Estimates from a network trained on simulations.

amorphous Si16.9Al14.1K9.3O59.7; ML-r2SCAN+rVV10 (remark: a learned potential made the glass); formation energy -2.98 eV/atom
BaTiO3 (R3m), Al on Ti's site; ML-r2SCAN with HSE06 band edges (remark: further charges may be stable); charge-state transition level (+1/0) referenced to the VBM 0.66 eV
hexagonal magnesium (P63/mmc), Dy in dilute solid solution; ML-r2SCAN; solution energy relative to the elemental solute 0.26 eV
K11V12O36 (C2); ML-r2SCAN+U; B_0 29.3 GPa
monoclinic Sc2Sn2O7 (C2/m), temperature: 300; ML-r2SCAN; isotopically pure average lattice thermal conductivity at 300 K (r2SCAN, BTE) 5.8 W m-1 K-1
amorphous Mg36Si35Al26Ti3 oxide; ML-r2SCAN (remark: a learned potential made the glass); predicted band gap (tail states included) 3.78 eV
trigonal Cs3K(SeO3)2 (P-3m1), V_O, optimal growth conditions for forming the defect; ML-r2SCAN with HSE06 band edges (remark: further charges may be stable); defect formation enthalpy with the Fermi energy at midgap 0.99 eV
monoclinic CuAl3TeS4 (C2); ML-r2SCAN; B_0 53 GPa